Estimates for ideal, clean interfaces

ML-r²SCAN+rVV10 gives P4/mbm V3B2(100) on Fm-3m Pt(111) a W_sep of 5.65 J/m2.

ML-r²SCAN+rVV10 predicts that a W(100) (Pm-3n)/ZnAl2S4(100) (Fd-3m) stack (remark: this method failed a lab check: work of separation) has a W_sep of 3.01 J/m2.

ML-r²SCAN+rVV10 gives an YB4(001) (P4/mbm)/NdPdBi(110) (F-43m) stack (remark: this method failed a lab check: work of separation) a W_sep of 2.32 J/m2.

ML-r²SCAN+rVV10 predicts that a Mo3Si(111) (Pm-3n)/Mo3Ge(100) (Pm-3n) stack has a W_sep of 4.79 J/m2.

ML-r²SCAN+rVV10 gives a LaZn(111) (Pm-3m)/YMg(110) (Pm-3m) stack a W_sep of 1.86 J/m2.

ML-r²SCAN+rVV10 gives a ScB12(110) (Fm-3m)/CeO2(110) (Fm-3m) stack (remark: this method failed a lab check: work of separation) a W_sep of 2.73 J/m2.

ML-r²SCAN+rVV10 predicts that a CdF2(110) (Fm-3m)/Na2S(110) (Fm-3m) stack has a W_sep of 1.1 J/m2.

ML-r²SCAN+rVV10 gives a Ca(110) (Fm-3m)/Cr(100) (Im-3m) stack a W_sep of 1.65 J/m2.

ML-r²SCAN+rVV10 gives a CaTiO3(001) (Pnma)/ZnS(110) (F-43m) stack a W_sep of 1.03 J/m2.

ML-r²SCAN+rVV10 gives a MoS2(0001) (R3m)/CdTe(111)A (F-43m) stack a W_sep of 0.28 J/m2.

ML-r²SCAN+rVV10 predicts that an InTe(111) (Fm-3m)/Ba2TiO4(001) (P21/c) stack (remark: this method failed a lab check: work of separation) has a W_sep of 0.47 J/m2.

ML-r²SCAN+rVV10 gives Fm-3m TbN(100) on Immm Rb2PtS2(011) a W_sep of 0.49 J/m2.

ML-r²SCAN+rVV10 predicts that an YbIn(100) (Pm-3m)/NaCl(110) (Fm-3m) stack (remark: this method failed a lab check: work of separation) has a W_sep of 0.63 J/m2.

ML-r²SCAN+rVV10 gives P6/mmm SrPd5(10-10) on R-3m Sb(0001) a W_sep of 2.36 J/m2.

ML-r²SCAN+rVV10 predicts that a Pt(100) (Fm-3m)/VRh3(110) (Pm-3m) stack has a W_sep of 5.6 J/m2.

ML-r²SCAN+rVV10 predicts that a NbP(001) (I41md)/SrO(100) (Fm-3m) stack (remark: this method failed a lab check: work of separation) has a W_sep of 1.13 J/m2.

ML-r²SCAN+rVV10 gives a TaN(10-10) (P-62m)/LaZn5(10-10) (P6/mmm) stack a W_sep of 3.71 J/m2.

ML-r²SCAN+rVV10 gives a HoN(100) (Fm-3m)/NaHF2(01-12) (R-3m) stack a W_sep of 0.64 J/m2.

ML-r²SCAN+rVV10 gives a SiTe2(10-10) (P-3m1)/Al(110) (Fm-3m) stack a W_sep of 0.89 J/m2.

ML-r²SCAN+rVV10 predicts that a Nb3Te(110) (Pm-3n)/HfO2(010) (Pbca) stack (remark: this method failed a lab check: work of separation) has a W_sep of 2.46 J/m2.

ML-r²SCAN+rVV10 predicts that a Co2MnSn(111) (Fm-3m)/Ni3P(110) (I-4) stack has a W_sep of 3.8 J/m2.

ML-r²SCAN+rVV10 predicts that a CsAu(110) (Pm-3m)/ZrCoBi(110) (F-43m) stack has a W_sep of 1.3 J/m2.

ML-r²SCAN+rVV10 gives a MoP2(010) (Cmc21)/Ni3B(001) (Pnma) stack a W_sep of 4.23 J/m2.

ML-r²SCAN+rVV10 gives a TmTl(110) (Pm-3m)/GeSb2Te4(0001) (R-3m) stack (remark: this method failed a lab check: work of separation) a W_sep of 1.23 J/m2.

ML-r²SCAN+rVV10 gives Pna21 ZnSiN2(100) on Pnnm RuSb2(010) a W_sep of 1.46 J/m2.

ML-r²SCAN+rVV10 gives a MoP(10-11) (P-6m2)/Nd2O3(0001) (P-3m1) stack (remark: this method failed a lab check: work of separation) a W_sep of 1.53 J/m2.

ML-r²SCAN+rVV10 predicts that a Mn5Ge3(10-10) (P63/mcm)/Th(110) (Fm-3m) stack has a W_sep of 2.56 J/m2.

ML-r²SCAN+rVV10 predicts that a P2O5(100) (Pnma)/InGaP2(100) (P-4m2) [zincblende (110)] stack has a W_sep of 0.26 J/m2.

ML-r²SCAN+rVV10 predicts that a DyCl3(010) (Cmcm)/La2Si2O7(001) (P21/c) stack has a W_sep of 0.45 J/m2.

ML-r²SCAN+rVV10 gives P-6m2 NbN(10-10) on Pm-3m TmTl(110) a W_sep of 2.46 J/m2.

ML-r²SCAN+rVV10 gives a film of Ga(010) on TiSi-terminated Ti5Si3(10−11) (Mn5Si3 structure) (remark: this method has passed no lab check, and failed one on pairs that react) a W_sep of 2.8 J/m2.

ML-r²SCAN+rVV10 gives a film of K(110) on WB(112) (α-MoB structure) (remark: this method has passed no lab check, and failed one on pairs that react) a W_sep of 1.22 J/m2.